Task: estimate the ML-r2SCAN+rVV10 result for ZnTe(110)/BaCu2O2(112) (remark: this method failed a lab check).
Answer: work of separation 0.81 J/m²

Task: estimate the ML model of the study of a defect (r2SCAN+rVV10, against HSE06's band edges) result for interstitial Cd in WSe2 in P63/mmc (remark: further charges may be stable).
Answer: defect's formation energy in mid-gap, under the growth that favours it 3.35 eV

Q: What does ML-r2SCAN give for the (01-15) surface of CuTaS2 in R3m?
A: The surface energy is 0.85 J/m2.

Task: estimate the ML-r2SCAN result for amorphous Ag75Ta21Sc4 oxide (remark: a learned potential made the glass).
Answer: estimated gap with tail states 2.24 eV

Task: estimate the ML-r2SCAN result for As2 Ba3 O5 Sc2 Sr1 Zn1 in I-4m2, no. 119.
Answer: bulk modulus 76 GPa

Task: estimate the ML-HSE06 result for In1 Sc1 Se5 Sn2 in Cmc21, no. 36.
Answer: estimated band gap 1.38 eV

Task: estimate the ML-r2SCAN result for one germanium and one tin atom with their lattice sites swapped in ordered Sn0.5Ge0.5 in F-43m, no. 216 (charge: 0).
Answer: energy to exchange two nearby atoms 0.05 eV

Task: estimate the ML-r2SCAN+rVV10 result for MgS(100)/GeSe(100) (remark: this method failed a lab check).
Answer: work of separation 0.37 J/m²

Task: estimate the ML model of a dielectric-dependent hybrid with spin–orbit coupling result for the interface of LaGaxSc1−xO3 (x = 0.5) with NaNbO3, pseudomorphic on PbSnO3(001) (remark: this method failed a lab check).
Answer: hole barrier from the first layer into the second -0.30 eV

Task: estimate the ML-HSE06 on a learned potential's paths result for vacancy-mediated K self-diffusion in potassium niobium oxide (KNbO3) in C2/c, no. 15 (ion charge: 2, path: the easiest).
Answer: migration barrier 0.71 eV

Task: estimate the ML-r2SCAN+U result for Ba1 F6 Pb2 in Immm, no. 71.
Answer: mean electron mass 0.82 m_e

Q: What does ML-r2SCAN+rVV10 give for Cd1 Cl5 Rb1 Tl2 in Immm, no. 71?
A: The mean electron mass is 0.64 m_e.